Estimates for ideal, clean interfaces

Ta5B6 (010) (Cmmm)/AlAs (100) (F-43m) interface | surrogate r2SCAN+rVV10 (remark: this method failed a lab check: work of separation) | work of separation: 1.91 J/m²
Mo3Ga (110) (Pm-3n)/BaSnF6 (01-12) (R-3) interface | surrogate r2SCAN+rVV10 (remark: this method failed a lab check: work of separation) | work of separation: 2 J/m²